Learned estimates of DFT results for possibly hypothetical materials:

ML-r2SCAN+rVV10 run on Ni(001)–V2C(111) interface (remark: this method failed a lab check) finished: work of separation W_sep = 4.30 J m-2
ML-r2SCAN+rVV10 run on Sb(0001) on Nb-ended NbB2(0001) (aluminium diboride structure) (remark: this method failed a lab check) finished: work of separation W_sep = 2.13 J m-2